orthorhombic Rb2Co3Se4 (space group Fmmm) by ML-r2SCAN+rVV10 -> density 5.0 g/cc
orthorhombic Ba5Te4Se (space group Immm) by ML-r2SCAN+rVV10 and r2SCAN -> wavenumber of the highest-lying longitudinal polar phonon 151 1/cm
trigonal MgInCr2O8 (space group P-3) by ML-r2SCAN+U -> elastic stiffness C13 20 GPa
Rb2NaGdF6 (space group Fm-3m) by ML-HSE06 -> predicted smallest direct gap 8.7 eV